- Ti3Y intermetallic (space group Pm-3n, no. 223), (100) surface: ML-DFT (PBEsol) surface energy σ 1.5 J/m2
- LuSbSe3(100) (space group P2_1/m, no. 11): ML-r²SCAN+rVV10 surface energy σ 0.2 J/m2